| formula | theory | remark | change in threshold voltage [V] |
|---|---|---|---|
| amorphous SiO2/HfO2 with an oxide layer of 75% Pm and 25% W | ML-DFT-r2SCAN | a learned potential made the glass; this method failed a lab check; the HfO2 is largely crystalline | -0.40 |
| amorphous SiO2/HfO2 with an oxide layer of 75% Sn and 25% Ce | ML-DFT-r2SCAN | a learned potential made the glass; this method failed a lab check; the HfO2 is largely crystalline | -0.17 |
| (Ba,B)O_x-inserted amorphous SiO2/HfO2 (inserted cations: 75% Ba, 25% B) | ML-DFT-r2SCAN | a learned potential made the glass; this method failed a lab check; the HfO2 is largely crystalline | -1.22 |
| amorphous SiO2/HfO2 with an oxide layer of 50% Sc and 50% Tc | ML-DFT-r2SCAN | a learned potential made the glass; this method failed a lab check; the HfO2 is largely crystalline | -0.22 |
| a-SiO2/a-HfO2 (Pd oxide layer) | ML-DFT-r2SCAN | a learned potential made the glass; this method failed a lab check; the HfO2 is largely crystalline | -0.40 |
| (Lu,Ca)O_x-inserted amorphous SiO2/HfO2 (inserted cations: 50% Lu, 50% Ca) | ML-DFT-r2SCAN | a learned potential made the glass; this method failed a lab check; the HfO2 is largely crystalline | -0.59 |
| (Cs,Mo)O_x-inserted amorphous SiO2/HfO2 (inserted cations: 75% Cs, 25% Mo) | ML-DFT-r2SCAN | a learned potential made the glass; this method failed a lab check; the HfO2 is largely crystalline | -1.74 |
| amorphous SiO2/HfO2 with an oxide layer of 75% Yb and 25% Ac | ML-DFT-r2SCAN | a learned potential made the glass; this method failed a lab check; the HfO2 is largely crystalline | -0.38 |
| amorphous SiO2/HfO2 with an oxide layer of 75% V and 25% U | ML-DFT-r2SCAN | a learned potential made the glass; this method failed a lab check; the HfO2 is largely crystalline | -0.24 |
| amorphous SiO2/HfO2 with an oxide layer of 50% Ba and 50% Th | ML-DFT-r2SCAN | a learned potential made the glass; this method failed a lab check; the HfO2 is largely crystalline | -0.94 |
| (La,Na)O_x-inserted amorphous SiO2/HfO2 (inserted cations: 50% La, 50% Na) | ML-DFT-r2SCAN | a learned potential made the glass; this method failed a lab check; the HfO2 is largely crystalline | -1.20 |
| (Gd,Lu)O_x-inserted amorphous SiO2/HfO2 (inserted cations: 75% Gd, 25% Lu) | ML-DFT-r2SCAN | a learned potential made the glass; this method failed a lab check; the HfO2 is largely crystalline | -0.39 |
| (Cs,Nb)O_x-inserted amorphous SiO2/HfO2 (inserted cations: 50% Cs, 50% Nb) | ML-DFT-r2SCAN | a learned potential made the glass; this method failed a lab check; the HfO2 is largely crystalline | -1.21 |
| (Ga,Na)O_x-inserted amorphous SiO2/HfO2 (inserted cations: 75% Ga, 25% Na) | ML-DFT-r2SCAN | a learned potential made the glass; this method failed a lab check; the HfO2 is largely crystalline | -0.48 |
| (Li,Zr)O_x-inserted amorphous SiO2/HfO2 (inserted cations: 50% Li, 50% Zr) | ML-DFT-r2SCAN | a learned potential made the glass; this method failed a lab check; the HfO2 is largely crystalline | -0.56 |
| (Al,Li)O_x-inserted amorphous SiO2/HfO2 (inserted cations: 75% Al, 25% Li) | ML-DFT-r2SCAN | a learned potential made the glass; this method failed a lab check; the HfO2 is largely crystalline | -0.29 |
| (Ag,In)O_x-inserted amorphous SiO2/HfO2 (inserted cations: 75% Ag, 25% In) | ML-DFT-r2SCAN | a learned potential made the glass; this method failed a lab check; the HfO2 is largely crystalline | -0.81 |
| (Nb,Te)O_x-inserted amorphous SiO2/HfO2 (inserted cations: 75% Nb, 25% Te) | ML-DFT-r2SCAN | a learned potential made the glass; this method failed a lab check; the HfO2 is largely crystalline | -0.48 |
| amorphous SiO2/HfO2 with an oxide layer of 50% Mg and 50% V | ML-DFT-r2SCAN | a learned potential made the glass; this method failed a lab check; the HfO2 is largely crystalline | -0.20 |
| (Ce,Ti)O_x-inserted amorphous SiO2/HfO2 (inserted cations: 75% Ce, 25% Ti) | ML-DFT-r2SCAN | a learned potential made the glass; this method failed a lab check; the HfO2 is largely crystalline | -0.45 |
| (Al,Hg)O_x-inserted amorphous SiO2/HfO2 (inserted cations: 50% Al, 50% Hg) | ML-DFT-r2SCAN | a learned potential made the glass; this method failed a lab check; the HfO2 is largely crystalline | -0.46 |
| amorphous SiO2/HfO2 with an oxide layer of 50% Tl and 50% Lu | ML-DFT-r2SCAN | a learned potential made the glass; this method failed a lab check; the HfO2 is largely crystalline | -0.74 |
| (Pa,Ta)O_x-inserted amorphous SiO2/HfO2 (inserted cations: 75% Pa, 25% Ta) | ML-DFT-r2SCAN | a learned potential made the glass; this method failed a lab check; the HfO2 is largely crystalline | -0.21 |
| (La,Ag)O_x-inserted amorphous SiO2/HfO2 (inserted cations: 75% La, 25% Ag) | ML-DFT-r2SCAN | a learned potential made the glass; this method failed a lab check; the HfO2 is largely crystalline | -0.82 |
| (Nb,Sm)O_x-inserted amorphous SiO2/HfO2 (inserted cations: 50% Nb, 50% Sm) | ML-DFT-r2SCAN | a learned potential made the glass; this method failed a lab check; the HfO2 is largely crystalline | -0.25 |
| (Ho,Zr)O_x-inserted amorphous SiO2/HfO2 (inserted cations: 75% Ho, 25% Zr) | ML-DFT-r2SCAN | a learned potential made the glass; this method failed a lab check; the HfO2 is largely crystalline | -0.28 |
| (Te,P)O_x-inserted amorphous SiO2/HfO2 (inserted cations: 75% Te, 25% P) | ML-DFT-r2SCAN | a learned potential made the glass; this method failed a lab check; the HfO2 is largely crystalline | -0.91 |
| (Sc,B)O_x-inserted amorphous SiO2/HfO2 (inserted cations: 75% Sc, 25% B) | ML-DFT-r2SCAN | a learned potential made the glass; this method failed a lab check; the HfO2 is largely crystalline | -0.13 |
| (Gd,Sr)O_x-inserted amorphous SiO2/HfO2 (inserted cations: 75% Gd, 25% Sr) | ML-DFT-r2SCAN | a learned potential made the glass; this method failed a lab check; the HfO2 is largely crystalline | -0.67 |
| (Rb,Tb)O_x-inserted amorphous SiO2/HfO2 (inserted cations: 50% Rb, 50% Tb) | ML-DFT-r2SCAN | a learned potential made the glass; this method failed a lab check; the HfO2 is largely crystalline | -1.21 |
| (Nd,Zr)O_x-inserted amorphous SiO2/HfO2 (inserted cations: 75% Nd, 25% Zr) | ML-DFT-r2SCAN | a learned potential made the glass; this method failed a lab check; the HfO2 is largely crystalline | -0.46 |
| amorphous SiO2/HfO2 with an oxide layer of Ce, at 3.6×10¹⁴ cations/cm² | ML-DFT-r2SCAN | a learned potential made the glass; this method failed a lab check; the HfO2 is largely crystalline | -0.49 |